These calculated values have been blurred a little, so none is exact.

We report the approximate r²SCAN lowest energy found at a separation of 4.33 Å relative to the nearest-neighbor pair (charge state +1) for an oxygen vacancy defect adjacent to substitutional calcium on the yttrium site in bixbyite O3Y2 as about 0.5 eV.
As for F on O's site next to Hf on Zr's site in monoclinic ZrO2 (P21/c), the lowest energy found at a separation of 4.31 Å relative to the nearest-neighbor pair (charge state +1) with approximate r²SCAN comes out at 0.03 eV.
The approximate r²SCAN functional places the lowest energy found at a separation of 4.56 Å relative to the nearest-neighbor pair (charge state -4) for a zirconium vacancy defect adjacent to substitutional germanium on the zirconium site in monoclinic O2Zr (remark: Ge_Zr–v_Zr(-4) may not be converged) at 0.6 eV.
Result for substitutional gallium on the magnesium site adjacent to substitutional gallium on the magnesium site in periclase (MgO), approximate r²SCAN level, lowest energy found at a separation of 4.21 Å relative to the nearest-neighbor pair (charge state +2): about 0.1 eV.
For a carbon vacancy defect adjacent to substitutional oxygen on the carbon site in 4H-CSi, the approximate r²SCAN lowest energy found at a separation of 4.35 Å relative to the nearest-neighbor pair (charge state +2) is 1.00 eV.
For F on O's site next to Zn on In's site in bixbyite In2O3 (Ia-3), the lowest energy found at a separation of 4.98 Å relative to the nearest-neighbor pair (charge state 0) expected from approximate r²SCAN is 0.3 eV.
Note that the approximate r²SCAN lowest energy found at a separation of 3.64 Å relative to the nearest-neighbor pair (charge state 0) for substitutional germanium on the aluminum site adjacent to substitutional carbon on the nitrogen site in wurtzite AlN (P63mc, #186) is about 0.79 eV.
The approximate r²SCAN prediction for the lowest energy found at a separation of 5.68 Å relative to the nearest-neighbor pair (charge state +2) of a substitutional phosphorus dopant adjacent to a substitutional phosphorus dopant in diamond-cubic Ge (Fd-3m, #227) is -0.4 eV.
The approximate r²SCAN lowest energy found at a separation of 4.36 Å relative to the nearest-neighbor pair (charge state -1) for Ge on Si's site next to Sc on Si's site in 4H-SiC (P63mc) is about 0.07 eV.
The predicted lowest energy found at a separation of 4.24 Å relative to the nearest-neighbor pair (charge state -2) for C on O's site next to Sn on Hf's site in monoclinic HfO2 (P21/c), using approximate r²SCAN, is 0.8 eV.
As for a substitutional phosphorus dopant adjacent to a substitutional arsenic dopant in diamond-cubic Ge (Fd-3m, #227), the lowest energy found at a separation of 4.01 Å relative to the nearest-neighbor pair (charge state +2) with approximate r²SCAN comes out at about -0.31 eV.
As for substitutional titanium on the magnesium site adjacent to substitutional nitrogen on the oxygen site in MgO (Fm-3m, #225), the lowest energy found at a separation of 4.7 Å relative to the nearest-neighbor pair (charge state +1) with approximate r²SCAN comes out at about 1.5 eV.
With the approximate r²SCAN functional, the lowest energy found at a separation of 3.47 Å relative to the nearest-neighbor pair (charge state -2) for substitutional carbon on the nitrogen site adjacent to substitutional aluminum on the silicon site in N2OSi2 (Cmc21, #36) works out to about -0.71 eV.
In approximate r²SCAN, the lowest energy found at a separation of 4.21 Å relative to the nearest-neighbor pair (charge state +2) associated with substitutional aluminum on the magnesium site adjacent to substitutional aluminum on the magnesium site in B1 MgO is about 0.0 eV.
For substitutional calcium on the hafnium site adjacent to substitutional calcium on the hafnium site in monoclinic HfO2, the approximate r²SCAN lowest energy found at a separation of 4.54 Å relative to the nearest-neighbor pair (charge state -4) is -0.2 eV.
Entry for Al on Ge's site next to Ga on Ge's site in diamond-cubic Ge (Fd-3m): approximate r²SCAN lowest energy found at a separation of 5.68 Å relative to the nearest-neighbor pair (charge state -2) = about -0.64 eV.
In approximate r²SCAN, the lowest energy found at a separation of 4.52 Å relative to the nearest-neighbor pair (charge state -2) associated with substitutional nitrogen on the oxygen site adjacent to substitutional gallium on the zirconium site in baddeleyite (O2Zr) is 0.00 eV.
